Estimates for ideal, clean interfaces

1. BaMg<sub>2</sub>Sb<sub>2</sub> (0001) deposited on MgTe (11-20): ML-estimated r2SCAN+rVV10 work per unit area to separate the interface into two free surfaces 0.4 J/m^2
2. NiS (11-20) deposited on Ta<sub>2</sub>C (0001): ML-estimated r2SCAN+rVV10 work per unit area to separate the interface into two free surfaces 3.9 J/m^2
3. MgAl<sub>2</sub>O<sub>4</sub> (100) deposited on Zn<sub>2</sub>SnO<sub>4</sub> (010) [spinel (110)]: ML-estimated r2SCAN+rVV10 work per unit area to separate the interface into two free surfaces 2.8 J/m^2
4. P42/mnm MgSb2O6(100) on P-31m CdAs2O6(10-12): ML-estimated r2SCAN+rVV10 work per unit area to separate the interface into two free surfaces 1.1 J/m^2
5. ZrTe<sub>5</sub> (021) deposited on Ta<sub>3</sub>N<sub>5</sub> (001): ML-estimated r2SCAN+rVV10 (remark: this method failed a lab check: work of separation) work per unit area to separate the interface into two free surfaces 0.5 J/m^2
6. CoSi (100) deposited on SrTl (100): ML-estimated r2SCAN+rVV10 work per unit area to separate the interface into two free surfaces 2 J/m^2
7. trigonal CaCd2Sb2(0001)/cubic K2PtCl6(111) stack: ML-estimated r2SCAN+rVV10 work per unit area to separate the interface into two free surfaces 0.5 J/m^2
8. CaI<sub>2</sub> (0001) deposited on Cu<sub>2</sub>HgSiSe<sub>4</sub> (010): ML-estimated r2SCAN+rVV10 work per unit area to separate the interface into two free surfaces 0.2 J/m^2